{"compound": "Ga2Si3Ag2Te8Se2", "space_group": "C2/c", "method": "ML-r²SCAN+rVV10", "remark": "without LO-TO splitting", "top optical phonon [cm⁻¹]": 409}
{"compound": "F-43m CdSe (110) covered by P4_2/mnm ZnF2 (100)", "method": "ML-r²SCAN+rVV10 with HSE06 band edges", "valence offset (film less substrate) [eV]": -3.39}
{"compound": "a-SiBaON (35.1 at.% Si, 7.2 at.% Ba, 18.5 at.% O and 39.3 at.% N)", "method": "ML-r²SCAN with HSE06's shift", "remark": "a learned potential made the glass; this method failed a lab check", "estimated Tauc gap [eV]": 4.48}
{"compound": "InP/InAs0.1875P0.8125 on GaP(110)", "method": "ML-HSE06+SOC", "remark": "this method failed a lab check", "electron barrier from the first layer into the second [eV]": -0.03}